Surrogate-model predictions

[ML-r2SCAN+rVV10] film of cubic TaC(100) on cubic InTe(111): ideal work of separation = 1 J/m²
[ML-r2SCAN+rVV10] P4/mmm NbIr(110) on Im-3m Nb(110): ideal work of separation = 4.9 J/m²
[ML-r2SCAN+rVV10] film of orthorhombic NiSb2(110) on cubic Pb(100): ideal work of separation = 1.2 J/m²
[ML-r2SCAN+rVV10] film of cubic Cu(111) on cubic Cu3Au(110): ideal work of separation = 3.1 J/m²
[ML-r2SCAN+rVV10] film of tetragonal MnPt(110) on rhombohedral Sr2NBr(10-14) (remark: this method failed a lab check: work of separation): ideal work of separation = 1.5 J/m²
[ML-r2SCAN+rVV10] film of orthorhombic Ru5Si3(110) on cubic CdTe(110) (remark: this method failed a lab check: work of separation): ideal work of separation = 1.7 J/m²
[ML-r2SCAN+rVV10] film of tetragonal Sr2TiO4(001) on orthorhombic BaZnOS(010): ideal work of separation = 0.4 J/m²
[ML-r2SCAN+rVV10] film of cubic LaP(100) on tetragonal HfGeO4(001): ideal work of separation = 0.9 J/m²
[ML-r2SCAN+rVV10] Cd(0001)/PdSi(111) (MnP type) interface (remark: this method has passed no lab check, and failed one on pairs that react): ideal work of separation = 1.6 J/m²
[ML-r2SCAN+rVV10] film of orthorhombic CoB(001) on orthorhombic Pt2Ge3(100): ideal work of separation = 3.4 J/m²
[ML-r2SCAN+rVV10] film of tetragonal NbGa3(101) on cubic LiGa(110): ideal work of separation = 2.1 J/m²
[ML-r2SCAN+rVV10] film of trigonal PtSe2(0001) on cubic Na2O(111) (remark: this method failed a lab check: work of separation): ideal work of separation = 0.5 J/m²
[ML-r2SCAN+rVV10] film of tetragonal Cu2CdSnS4(103) on cubic Cs2SnCl6(100): ideal work of separation = 0.2 J/m²
[ML-r2SCAN+rVV10] Pmmn CuTe(001) on Pm-3m YPd3(100): ideal work of separation = 1.9 J/m²
[ML-r2SCAN+rVV10] film of hexagonal Pt2Ge(10-10) on cubic TbN(100) (remark: this method failed a lab check: work of separation): ideal work of separation = 2.2 J/m²
[ML-r2SCAN+rVV10] film of hexagonal Hf2S(10-10) on cubic LaSn3(111): ideal work of separation = 2 J/m²
[ML-r2SCAN+rVV10] film of cubic NdZn(110) on cubic TiRu(111): ideal work of separation = 3.5 J/m²
[ML-r2SCAN+rVV10] TiAl(101)/ThO2(110) (fluorite type) interface (remark: this method failed a lab check: a work of adhesion's change between two substrates): ideal work of separation = 1.3 J/m²
[ML-r2SCAN+rVV10] Zn(0001) on RuO2(101) (rutile structure) (remark: this method has passed no lab check, and failed one on pairs that react): ideal work of separation = 1.6 J/m²
[ML-r2SCAN+rVV10] Pm-3m TlBr(110) on I4mm Pb2ZrTiO6(110) [perovskite (100)]: ideal work of separation = 0.7 J/m²
[ML-r2SCAN+rVV10] film of hexagonal AlTi4N3(0001) on cubic TiW(110) [bcc (110)]: ideal work of separation = 4.8 J/m²
[ML-r2SCAN+rVV10] P6422 TaSi2(10-11) on Im-3m Li(100): ideal work of separation = 2.1 J/m²
[ML-r2SCAN+rVV10] film of orthorhombic MoGe2(001) on hexagonal Nb2AlC(0001): ideal work of separation = 4.2 J/m²
[ML-r2SCAN+rVV10] Fd-3m Pd13Te3(111) on R-3 MnTiO3(0001) (remark: this method failed a lab check: work of separation): ideal work of separation = 1.5 J/m²
[ML-r2SCAN+rVV10] film of monoclinic LaNbO4(010) on monoclinic SrAl4O7(110): ideal work of separation = 1.4 J/m²
[ML-r2SCAN+rVV10] film of orthorhombic SrHfO3(010) on tetragonal BaSrTi2O6(110) [perovskite (100)]: ideal work of separation = 3.1 J/m²
[ML-r2SCAN+rVV10] Fm-3m Ag(110) on R-3m PtTe(0001): ideal work of separation = 1.2 J/m²
[ML-r2SCAN+rVV10] film of cubic Yb(111) on monoclinic ZnV2O6(201) (remark: this method failed a lab check: work of separation): ideal work of separation = 3.4 J/m²
[ML-r2SCAN+rVV10] I4/mmm Sr4P2O(101) on Cmc21 Mg2PN3(100): ideal work of separation = 1.1 J/m²
[ML-r2SCAN+rVV10] Pnma SrHfO3(010) on P4/nmm BiOI(001): ideal work of separation = 0.5 J/m²
[ML-r2SCAN+rVV10] I4/mmm SrO2(001) on I-42m NiSi3P4(100): ideal work of separation = 1.6 J/m²
[ML-r2SCAN+rVV10] Ni(111)/Y2SiO5(001) (X2 oxyorthosilicate type) interface (remark: this method failed a lab check: a work of adhesion's change between two substrates): ideal work of separation = 1.2 J/m²